Learned estimates of DFT results (not first-principles results)

With ML-r2SCAN with HSE06 band edges, we obtain for a native Al interstitial in calcium aluminum phosphide Ca3Al2P4 (C2/c, monoclinic) (under the most favorable growth conditions for the defect) (remark: further charges may be stable) a formation energy (charge +2, Fermi level at VBM) of 0.6 eV.